Surrogate-model predictions

zinc-blende BN(110) with an orthorhombic Fe3Al2Si4(010) overlayer / estimated r²SCAN+rVV10 (remark: this method failed a lab check: work of separation) / ideal work of separation (W_sep): 2.1 J/m²
Pd(111)/B-ended aluminium diboride-type TiB2(0001) / estimated r²SCAN+rVV10 (remark: this method has passed no lab check, and failed one on pairs that react) / separation work: 4.5 J/m²
RuAl(110)/cubic perovskite-type SrVO3(110) / estimated r²SCAN+rVV10 (remark: this method has passed no lab check, and failed one on pairs that react) / separation work: 1.8 J/m²
tetragonal ZrH2(101) with a cubic Co2MnSi(111) overlayer / estimated r²SCAN+rVV10 / ideal work of separation (W_sep): 3.1 J/m²